Machine-learning estimates, not calculations

According to surrogate r2SCAN+rVV10, hexagonal Zr(0001) grown on chalcopyrite AgGaTe$_{2}$(103) (remark: this method failed a lab check: work of separation) has a work of separation of 2.34 J/m².

According to surrogate r2SCAN+rVV10, orthorhombic Cu$_{3}$Sn(100) grown on orthorhombic BaSiO$_{3}$(001) (remark: this method failed a lab check: work of separation) has a work of separation of 0.74 J/m².

At the surrogate r2SCAN+rVV10 level, hexagonal V$_{2}$AlC(0001) grown on rocksaline MgMoN$_{2}$(0001) (remark: this method failed a lab check: work of separation) shows a work of separation of 2.48 J/m².

According to surrogate r2SCAN+rVV10, fcc Ag(111) grown on cubic Cs$_{2}$TeCl$_{6}$(111) (remark: this method failed a lab check: work of separation) has a work of separation of 0.35 J/m².